Surrogate-model predictions for possibly hypothetical materials.

With ML-r2SCAN+rVV10, we obtain for Bi₄Ni₂Yb [Cmcm] a resistivity × MFP, worst axis of 37.9 ×10⁻¹⁶ Ω m². Calculations on Pm-3m YZn(110) on Fm-3m LiI(110) with ML-r2SCAN+rVV10 yield an interfacial dipole shift of 0.61 eV.